Output of a DFT surrogate for materials that may not exist.

ML-r²SCAN+D3 predicts that glassy As₉S₉₁ (remark: a learned potential made the glass) has an energy of formation (E_form) of 0.01 eV atom⁻¹.

ML-DFT (r2SCAN) predicts that glassy Si₀.₄₇Al₀.₄Ta₀.₁₃O₁.₄₅₁N₀.₂₇₆ (remark: a learned potential made the glass) has an energy of formation (E_form) of -2.63 eV atom⁻¹.